The tabulated ML-estimated volume per atom of NdGeRu is 21 Å³.